Rough figures, taken from calculations and perturbed at random.

Based on approximate r2SCAN, the impurity energy at the interface relative to the Ge interior for Br in an interfacial interstitial site of the Ge-on-Si(110) heterostructure (0.8×10¹⁴/cm²) (remark: another sort of site lies lower) is estimated at 0.03 eV.
In the case of Ga substituting for Ge or Si at the interface between Si$_{0.5}$Ge$_{0.5}$ and the Ge(001) substrate (0.78×10¹⁴/cm²) (remark: the alloy is an ordered stand-in), the energy of segregation to the interface from within Si$_{0.5}$Ge$_{0.5}$ from approximate r2SCAN is -0.14 eV.
The approximate r2SCAN prediction for the energy of segregation to the interface from within In$_{0.5}$Al$_{0.5}$As of Si incorporated on Al or In sites at the In$_{0.5}$Al$_{0.5}$As/InP(001) heterojunction interface (1.43×10¹⁴/cm²) is about -0.2 eV.
Approximate HSE06 puts the impurity energy at the interface relative to the Si interior for Mg in place of Ge or Si at the interface of Si0.5Ge0.5 on Si(001) (1.69×10¹⁴ per cm²) (remark: the alloy is an ordered stand-in) at about -0.6 eV.
Estimated energy of segregation to the interface from within InP for Sb incorporated on As or P sites at the In$_{0.5}$Al$_{0.5}$As/InP(001) heterojunction interface (0.72×10¹⁴/cm²) (approximate r2SCAN): -0.1 eV.
For the GaAs/Ge(001) heterojunction with Zn replacing an interfacial Ge atom (0.78×10¹⁴/cm²), the impurity energy at the interface relative to the Ge interior at the approximate r2SCAN level of theory is about -0.8 eV.
What does approximate r2SCAN give for the energy of segregation to the interface from within In$_{0.5}$Ga$_{0.5}$P of Te_P at the In$_{0.5}$Al$_{0.5}$P/In$_{0.5}$Ga$_{0.5}$P(001) interface (1.55×10¹⁴/cm²)? -0.04 eV.
Approximate r2SCAN predicts the energy of segregation to the interface from within In$_{0.5}$Al$_{0.5}$As for Sn substituting for Al, Ga or In at the In$_{0.5}$Al$_{0.5}$As/In$_{0.5}$Ga$_{0.5}$As(001) interface (0.72×10¹⁴/cm²) to be -0.1 eV.
Applied to interstitial copper at the interface of Si$_{0.5}$Ge$_{0.5}$ grown on (110)-oriented silicon (1.19×10¹⁴/cm²) (remark: the alloy is an ordered stand-in), approximate r2SCAN gives the impurity energy at the interface relative to the Si interior as 0.0 eV.
This section concerns Mg in place of Ge or Si at the interface of Ge on Si(001) (1.69×10¹⁴ per cm²), whose impurity energy at the interface relative to the Ge interior in approximate HSE06 is about 0.2 eV.
With approximate r2SCAN, the impurity energy at the interface relative to the Si interior for Li as an interstitial at the interface of Si0.5Ge0.5 on Si(111) (0.65×10¹⁴ per cm²) (remark: the alloy is an ordered stand-in) is about 0.0 eV.
The impurity energy at the interface relative to the Si interior obtained with approximate r2SCAN for interstitial fluorine at the interface of Si$_{0.75}$Ge$_{0.25}$ grown on (001)-oriented silicon (0.84×10¹⁴/cm²) (remark: the alloy is an ordered stand-in) is -0.02 eV.
Within approximate HSE06, the energy of segregation to the interface from within Si$_{0.25}$Ge$_{0.75}$ for bismuth replacing germanium or silicon at the interface between the Ge layer and the Si$_{0.25}$Ge$_{0.75}$(001) substrate (1.59×10¹⁴/cm²) (remark: the alloy is an ordered stand-in) comes to about 0.1 eV.
